Compound, Space group, Functional, Result
RbNi₂Te₄, P2₁/m, ML-r²SCAN+rVV10, G 13.8 GPa
1L-ZrS₂/Ni(111) interface, -, ML-r²SCAN+rVV10, rigid work of separation 1.60 J m-2